Surrogate-model predictions

compound & method & remark & result \\
\hline
I4/m Ta4N5(100) on Fm-3m TiN(100) & ML-estimated r2SCAN+rVV10 & - & work of separation per unit area 1.9 J m-2 \\
face-centered cubic Pd(110) on face-centered cubic Pt(100) & ML-estimated r2SCAN+rVV10 & - & work of separation per unit area 4 J m-2 \\
monoclinic Ga₂O₃(100) on orthorhombic BeSiN₂(100) & ML-estimated r2SCAN+rVV10 & - & work of separation per unit area 1.8 J m-2 \\
cubic BaTe(100) on tetragonal AgYTe₂(100) & ML-estimated r2SCAN+rVV10 & - & work of separation per unit area 0.3 J m-2 \\
cubic ScSe(100) on cubic LaMg₂(100) & ML-estimated r2SCAN+rVV10 & - & work of separation per unit area 1 J m-2 \\
cubic Ir(110) on cubic Cs₂PbCl₆(110) & ML-estimated r2SCAN+rVV10 & this method failed a lab check: work of separation & work of separation per unit area 1.4 J m-2 \\
P63/mmc Os(0001) on Fm-3m Pb(100) & ML-estimated r2SCAN+rVV10 & - & work of separation per unit area 2.4 J m-2 \\
orthorhombic BaMgF₄(010) on cubic NaCl(100) & ML-estimated r2SCAN+rVV10 & - & work of separation per unit area 0.5 J m-2 \\
Fm-3m Cu(111) on R-3c Ga2O3(0001) & ML-estimated r2SCAN+rVV10 & this method failed a lab check: work of separation & work of separation per unit area 1.3 J m-2 \\
rhombohedral SrNiF₆(112̄0) on cubic BaF₂(110) & ML-estimated r2SCAN+rVV10 & - & work of separation per unit area 0.4 J m-2 \\
Pm-3m TiIr3(100) on P63/mmc Ti(10-10) & ML-estimated r2SCAN+rVV10 & - & work of separation per unit area 6.3 J m-2 \\
cubic ZnGa₂O₄(110) on cubic PbSe(110) & ML-estimated r2SCAN+rVV10 & - & work of separation per unit area 0.8 J m-2 \\
cubic ZrMo₂(110) on hexagonal Pt₂B(0001) & ML-estimated r2SCAN+rVV10 & - & work of separation per unit area 4.9 J m-2 \\
I4/mmm HfH2(101) on P6/mmm YbSi2(10-11) & ML-estimated r2SCAN+rVV10 & - & work of separation per unit area 1.7 J m-2 \\
TiN(001)–Si-terminated Mo₃Si(110) interface & ML-estimated r2SCAN+rVV10 & this method has passed no lab check, and failed one on pairs that react & interface separation energy 1.7 J m-2 \\
α-Co₂Si(101) on tetragonal TlInTe₂(110) & ML-estimated r2SCAN+rVV10 & this method failed a lab check: work of separation & work of separation per unit area 1.9 J m-2 \\
Fm-3m Ag(100) on P213 CoSi(110) & ML-estimated r2SCAN+rVV10 & - & work of separation per unit area 2.2 J m-2 \\
hexagonal Mg(101̄0) on monoclinic HfO₂(111) & ML-estimated r2SCAN+rVV10 & this method failed a lab check: work of separation & work of separation per unit area 0.8 J m-2 \\
A15 W(111) on face-centered cubic Th(100) & ML-estimated r2SCAN+rVV10 & - & work of separation per unit area 4.2 J m-2 \\
orthorhombic Cs₂S₃(110) on trigonal Pr₂O₂Se(0001) & ML-estimated r2SCAN+rVV10 & - & work of separation per unit area 0.3 J m-2 \\
rhombohedral Ni₃S₂(101̄1) on tetragonal HfSiS(001) & ML-estimated r2SCAN+rVV10 & - & work of separation per unit area 0.6 J m-2 \\
Sn(100)–TaN-terminated ε-TaN-structured TaN(112̄1) interface & ML-estimated r2SCAN+rVV10 & this method has passed no lab check, and failed one on pairs that react & interface separation energy 2 J m-2 \\
I4/mcm Ta2Si(101) on P4/nmm PrSF(001) & ML-estimated r2SCAN+rVV10 & this method failed a lab check: work of separation & work of separation per unit area 1.7 J m-2 \\
P-3m1 ZrTe2(0001) on I4/mmm Ba2ZnN2(101) & ML-estimated r2SCAN+rVV10 & this method failed a lab check: work of separation & work of separation per unit area 0.6 J m-2 \\
rhombohedral NiCl₂(0001) on trigonal SrMg₂N₂(0001) & ML-estimated r2SCAN+rVV10 & - & work of separation per unit area 0.5 J m-2 \\
antifluorite Rh₂P(111) on trigonal SrZn₂P₂(0001) & ML-estimated r2SCAN+rVV10 & this method failed a lab check: work of separation & work of separation per unit area 2.3 J m-2 \\
cubic TiIr₃(100) on β-DyH₂(111) & ML-estimated r2SCAN+rVV10 & - & work of separation per unit area 3.4 J m-2 \\
β-Co(110) on rhombohedral MoS₂(0001) & ML-estimated r2SCAN+rVV10 & this method failed a lab check: work of separation & work of separation per unit area 1.3 J m-2 \\
rhombohedral As(0001) on tetragonal Rb₂CaH₄(001) & ML-estimated r2SCAN+rVV10 & this method failed a lab check: work of separation & work of separation per unit area 0.3 J m-2 \\
orthorhombic BiTi₈O₇(010) on cubic MgSe(100) & ML-estimated r2SCAN+rVV10 & this method failed a lab check: work of separation & work of separation per unit area 0.8 J m-2 \\
monoclinic HfSe₃(001) on rhombohedral LaAlO₃(011̄2) & ML-estimated r2SCAN+rVV10 & - & work of separation per unit area 0.4 J m-2 \\
P-6m2 WC(10-11) on I41md NbAs(101) & ML-estimated r2SCAN+rVV10 & - & work of separation per unit area 3.7 J m-2 \\